Surrogate-model predictions for real and hypothetical materials (not first-principles results)

* Na₂CrSe₄ homobilayer: ML-r²SCAN+rVV10 (remark: this method failed a lab check) work of separation 0.30 J/m²
* bilayer Nb3SiTe6: ML-r²SCAN+rVV10 (remark: this method failed a lab check) work of separation 0.36 J/m²
* Cd₂In₂S₅ homobilayer: ML-r²SCAN+rVV10 (remark: this method failed a lab check) work of separation 0.46 J/m²
* SiP₂S₆ homobilayer: ML-r²SCAN+rVV10 (remark: this method failed a lab check) work of separation 0.26 J/m²
* Li₂CrS₄ homobilayer: ML-r²SCAN+rVV10 (remark: this method failed a lab check) work of separation 0.25 J/m²
* Ca₂NiO₂I₂ homobilayer: ML-r²SCAN+rVV10 (remark: this method failed a lab check) work of separation 0.26 J/m²
* MoO₃ homobilayer: ML-r²SCAN+rVV10 (remark: this method failed a lab check) work of separation 0.38 J/m²
* NiBiSe homobilayer: ML-r²SCAN+rVV10 (remark: this method failed a lab check) work of separation 0.48 J/m²
* CoTe homobilayer: ML-r²SCAN+rVV10 (remark: this method failed a lab check) work of separation 0.37 J/m²
* LaAgP₂Se₆ homobilayer: ML-r²SCAN+rVV10 (remark: this method failed a lab check) work of separation 0.26 J/m²
* bilayer Ge2Se3: ML-r²SCAN+rVV10 (remark: this method failed a lab check) work of separation 0.27 J/m²
* bilayer GaNH3F3: ML-r²SCAN+rVV10 (remark: this method failed a lab check) work of separation 0.54 J/m²
* LiBiP₂S₆ homobilayer: ML-r²SCAN+rVV10 (remark: this method failed a lab check) work of separation 0.24 J/m²
* NbIrTe₄ homobilayer: ML-r²SCAN+rVV10 (remark: this method failed a lab check) work of separation 0.36 J/m²
* SnAs homobilayer: ML-r²SCAN+rVV10 (remark: this method failed a lab check) work of separation 0.36 J/m²
* bilayer NaGaI4O12: ML-r²SCAN+rVV10 (remark: this method failed a lab check) work of separation 0.74 J/m²